Estimated by a model fitted to DFT

Crystal	Space group	Case	Method	Remark	Result
monoclinic HfO2	P21/c	B on Hf's site next to In on Hf's site	surrogate HSE	shallow levels aren't counted	donor ionization energy (+/0) 5.06 eV
zinc-blende silicon carbide	-	niobium substituting for carbon complexed with nitrogen substituting for carbon (Nb_C–N_C)	surrogate HSE	shallow levels aren't counted	donor ionization energy (+/0) 0.08 eV
silicon-I	-	germanium on a lattice site complexed with bromine on a lattice site (Ge_Si–Br_Si)	estimated HSE	shallow levels aren't counted	Ec − ε(3+/2+) 0.9 eV
Si2N2O	Cmc21	interstitial Cr next to interstitial Fe	surrogate HSE	shallow levels aren't counted	Ec − ε(0/−) 0.68 eV